amorphous Bi39Sb7Se47Te7 by ML-r2SCAN+rVV10 (remark: a learned potential made the glass) -> ΔE$_{f}$ -0.26 eV per atom
non-crystalline niobium-gallium-sulfur (44 at.% Nb, 23 at.% Ga and 33 at.% S) by ML-r2SCAN+rVV10 (remark: a learned potential made the glass) -> ΔE$_{f}$ -0.58 eV per atom